Values estimated by a neural network for possibly hypothetical materials (not simulated directly):

ML-r²SCAN+rVV10 predicts that a two-layer Ni₂SbSe₂ slab (remark: this method failed a lab check) has a W_sep of 0.492 J m⁻².
ML-r²SCAN+rVV10 gives bilayer PbBi2S4 (remark: this method failed a lab check) a W_sep of 0.280 J m⁻².
ML-r²SCAN+rVV10 predicts that bilayer SnGa2Te4 (remark: this method failed a lab check) has a W_sep of 0.275 J m⁻².
ML-r²SCAN+rVV10 predicts that a two-layer Cu₂As₄S₃Cl₂ slab (remark: this method failed a lab check) has a W_sep of 0.351 J m⁻².
ML-r²SCAN+rVV10 predicts that a two-layer AgCSO₃F₃ slab (remark: this method failed a lab check) has a W_sep of 0.147 J m⁻².
ML-r²SCAN+rVV10 gives a two-layer PdAsSe slab (remark: this method failed a lab check) a W_sep of 0.461 J m⁻².
ML-r²SCAN+rVV10 predicts that a two-layer HfSiTe slab (remark: this method failed a lab check) has a W_sep of 0.442 J m⁻².
ML-r²SCAN+rVV10 predicts that a two-layer CuS₂Cl slab (remark: this method failed a lab check) has a W_sep of 0.273 J m⁻².